| Compound | Space group | Theory | Remark | Highest zone-center phonon frequency [cm-1] |
|---|---|---|---|---|
| ordered Ba0.3125Sr0.3125Ca0.375Te | Cm, no. 8 | ML-r2SCAN+rVV10 | without LO-TO splitting | 185 |
| Y2OS2 | Pnma, no. 62 | ML-HSE06 | without LO-TO splitting | 553 |
| Cs3TaS4 | Pnma, no. 62 | ML-r2SCAN+rVV10 | without LO-TO splitting | 446 |
| Ta4ReBAs2C2 | P4/mmm, no. 123 | ML-r²SCAN | without LO-TO splitting | 879 |